Estimated by a model fitted to DFT

{"formula": "Co2FeGa(100) [Fm-3m] deposited on NbIr(110) [P4/mmm]", "xc": "ML-estimated r2SCAN+rVV10", "interfacial work of separation [J/m^2]": 5.56}
{"formula": "Bi(0001)/Sr2TiO4(001)", "xc": "ML-estimated r2SCAN+rVV10", "remark": "this method failed a lab check: a work of adhesion's change between two substrates", "interfacial work of separation [J/m^2]": 0.36}
{"formula": "Ti5Si3(10-11) [P63/mcm] deposited on Ba2Bi2O5(10-1) [P21/c]", "xc": "ML-estimated r2SCAN+rVV10", "remark": "this method failed a lab check: work of separation", "interfacial work of separation [J/m^2]": 2.07}
{"formula": "CuS(0001) [P63/mmc] deposited on LaZn5(0001) [P6/mmm]", "xc": "ML-estimated r2SCAN+rVV10", "interfacial work of separation [J/m^2]": 2.28}